Values estimated by a neural network for possibly hypothetical materials (not first-principles results).

ML-r2SCAN, without spin-orbit coupling, over all directions run on PtSnO4 in C2/m finished: mean electron mass = 0.90 m_e
ML-r2SCAN run on MnS₈Si₄Zn in #120 finished: mean electron mass = 1.29 m_e
ML-r2SCAN run on ZnAl3SnN5 in I-4 finished: mean electron mass = 0.28 m_e
ML-r2SCAN+rVV10 run on C₂₄H₂₄BN in #123 finished: mean electron mass = 4.6 m_e
ML-r2SCAN run on Li4NbO4F in Cc finished: mean electron mass = 2.34 m_e
ML-r2SCAN run on Ba2As3 in P2/c finished: mean electron mass = 0.68 m_e
ML-r2SCAN+U+rVV10 run on Br₄Cl₂TeTl₂ in #12 finished: mean electron mass = 0.56 m_e
ML-r2SCAN+U run on U3O6S2 in Amm2 finished: mean electron mass = 13.5 m_e